Neither calculated nor measured, every value below is a machine-learned model's estimate of what the named method would find. Some random noise has been added.

In estimated r2SCAN+rVV10, the work of separation after relaxation associated with the Bi(0001)/Mo-ended MoB2(0001) (rhombohedral MoB2 structure) interface after the addition of 7.2e14 atoms/cm² of Zr (remark: this method has passed no lab check, and failed one on pairs that react) is 2.7 J/m².
Evaluating the binding energy for O occupying one S site and a single Mo atom replacing W side by side in WS2 (P63/mmc) (remark: all defects neutral) with estimated HSE06 gives about -0.05 eV.
The estimated HSE06 pairwise binding energy for Mo on the Al sublattice and a vacancy left by a missing Al atom in adjacent positions in the rhombohedral LaAlO3 lattice (remark: all defects neutral) is 2.4 eV.
In this work, the relaxed film-substrate work of separation for V(110) on NiSi2(110) (fluorite structure) with Si impurities at 6.1e14 cm⁻² between them (remark: not checked against measurements) at the estimated r2SCAN level is about 1.8 J/m².
For the neutral binding energy (referenced to the two isolated neutral defects, positive if pairing is favoured) of a single vacancy immediately neighbouring Ca on the Ge sublattice in Ge, estimated HSE06 yields 2.84 eV.
We report the estimated r2SCAN relaxed work of separation (impurity left on the energetically preferred surface) for an overlayer of Cd(0001) on scheelite-type BaWO4(001) with Zr at 3.2 atoms per nm² at the buried interface (remark: not checked against measurements) as 0.8 J/m².
For an extra Ni atom between lattice sites as a nearest neighbour of Si on the O sublattice in LaAlO3 (R-3c), estimated HSE06 gives the binding energy (separated minus paired, all defects neutral) as about 4.4 eV.
Within the estimated HSE06 approximation, the association energy (energy released on pairing, with all species neutral) for Ga occupying one Si site directly beside substitutional Sr in silicon takes the value 0.9 eV.
Result for an interface holding Cl at an areal density of 2.8 nm^-2 between RuAl(110) and rhenium diboride-type ReB2(10-10) (remark: not checked against measurements), estimated r2SCAN level, relaxed separation energy per unit area: 1.3 J/m2.
Turning to an interstitial Fe atom added to a vacant site bordered by one B in substitutional positions in Si, the estimated HSE06 capture energy (drop in energy on adding one neutral interstitial to the neutral cluster) amounts to 3.98 eV.
For the In(101)/YF3(111) (β-YF3 structure) interface after the addition of H at a dose of 1.2e15 cm^-2 (remark: this method failed a lab check: a work of adhesion's change between two substrates), the estimated r2SCAN+rVV10 relaxed work of separation is 0.43 J/m2.
